| compound | symmetry | theory | result |
|---|---|---|---|
| triclinic BaSc$_{4}$NbOs$_{3}$S$_{12}$ | P1, No. 1 | ML-DFT-r2SCAN | density 5.3 g cm⁻³ |
| Im-3m Na(111) on Fm-3m LaSe(100) | - | ML-r2SCAN+rVV10 | ΔΦ (Na relative to LaSe) 0.4 eV |
| tetragonal Cs$_{3}$MnBr$_{5}$ | I4/mcm, No. 140 | ML-r2SCAN+U+rVV10 | ratio of bulk modulus to shear modulus 1.8 |
| hexagonal Fe$_{4}$AgC$_{3}$ | P6$_{3}$/mmc, No. 194 | ML-DFT-r2SCAN | elastic modulus 219 GPa |
| monoclinic K$_{2}$SnP$_{2}$S$_{7}$ | C2, No. 5 | ML-r2SCAN+rVV10 | glass limit of κ$_{lat}$ 0.47 W/(m K) |
| orthorhombic CaFe$_{2}$O$_{4}$ | Pmmn, No. 59 | ML-r2SCAN+U | maximum phonon frequency 657 cm^-1 |
| monoclinic KScTlCl$_{4}$ | Cc, No. 9 | ML-r2SCAN+U | Poisson's ratio 0.30 |
| cubic Ca$_{3}$Pd$_{6}$Sb$_{2}$ | Im$\bar{3}$m, No. 229 | ML-DFT-r2SCAN | Poisson's ratio 0.31 |